Rough figures, taken from calculations and perturbed at random

SiC (F-43m), interstitial Sn diffusion, 3C, charge +2 by approximate HSE06 (remark: The final single points moved r2SCAN's barrier by +0.29 eV, so it depends on the k-points, or on which electronic state a run finds; In r2SCAN another form that isn't compact lies up to 0.3 eV below the one that the barrier counts from; At the lowest form or the saddle a carrier is only weakly bound, and spreads over much of the supercell; At the highest saddle the closed shell isn't the lowest electronic state) => rate-limiting migration barrier (in all three dimensions) 4.22 eV
TiO2 (P42/mnm), +1 state of the Au interstitial, rutile by approximate HSE06 => energy barrier for diffusion (excluding formation) (along [0 0 1]) 0.64 eV